All results below come from a machine-learned surrogate that estimates what the named method would give; none is a calculation or measurement. Some random noise has been added.

ML-estimated HSE puts the E_bind for neutral pair from neutral constituents (isolated defects minus complex) for the Va_{N}-Hfᵢ associate in sinoite (disilicon dinitride oxide) at 3.3 eV.
The relaxed separation energy per unit area that ML-estimated r²SCAN assigns to a layer of RuAl(110) on a substrate of VC(110) (rock salt type) with 2.8 atoms of chlorine per square nanometre sandwiched between them (remark: not checked against measurements) is 1.69 J m⁻².
ML-estimated r²SCAN predicts the relaxed work of separation (impurity left on the energetically preferred surface) for Rh(001) on HfO2(100) (polar orthorhombic hafnia structure) with a sheet density of 6.9e14 magnesium atoms per cm² trapped beneath the film (remark: not checked against measurements) to be 0.9 J m⁻².
For Cu(111) bonded to WSi2(001) (molybdenum disilicide type) with a sheet density of 9.7e14 oxygen atoms per cm² in between (remark: this method has passed no lab check, and failed one on pairs that react), the work of adhesion (energy per area to part the interface into relaxed surfaces, leaving the impurity where the energy is lower) at the ML-estimated r2SCAN+rVV10 level of theory is 1.42 J m⁻².
With the ML-estimated HSE functional, the pairing energy (neutral defects, > 0 is attractive) for a Pd–Ge defect pair (Pd_i–Ge_La) in hexagonal lanthanum oxide works out to about 2.1 eV.
The value we adopt for the ML-estimated HSE E_b (neutral defects, positive = bound) of the Mn_i-Li_Si complex in 4H-SiC is about 5.7 eV.
Applied to interstitial sodium in the interfacial region of amorphous ZrN0.19O1.71/SiGe3(001) (remark: an idealized interface; a learned potential made the glass), ML-estimated r²SCAN gives the segregation energy per atom (most stable interface position minus a position inside the semiconductor) as -2.9 eV.
In this work, the total neutral-cluster binding energy for a monovacancy with one C and one Al substituted in its first shell in diamond cubic Si (Fd-3m) at the ML-estimated HSE level is 1.72 eV.
With ML-estimated HSE, the complex binding energy (neutral defects, energy cost of separating the pair) for a pair made of a substitutional Na impurity and the Mo interstitial in Si is about 2.4 eV.
In this work, the segregation energy (minimum dopant energy over interface sites minus its energy within the semiconductor) for an interface between amorphous Ho2Si2O7 and Si(001) containing tungsten at an interstitial site (remark: an idealized interface; a learned potential made the glass) at the ML-estimated r²SCAN level is -0.4 eV.
The value we adopt for the ML-estimated r²SCAN interface segregation energy (lowest-energy interface site minus semiconductor bulk site) of oxygen at an interstitial site sitting between the PdIn film and the SiGe(001) surface (remark: an idealized interface) is -1.34 eV.
Note that the ML-estimated HSE binding energy (positive if they attract) (between neutral defects) for Bi_O-Co_i in A-lanthanum oxide is 3.74 eV.
Method: ML-estimated r²SCAN; property: impurity-modified work of separation; structure: the Tl(0001)/TaC(001) (rock salt type) interface with sulfur at a coverage of 0.56 ML (remark: not checked against measurements); value: 0.6 J m⁻².
System: N on O's site next to interstitial Fe in rutile TiO2 (P42/mnm); functional: ML-estimated HSE; E<sub>bind</sub> (neutral pair from neutral constituents, energy released on pairing): 3.1 eV.
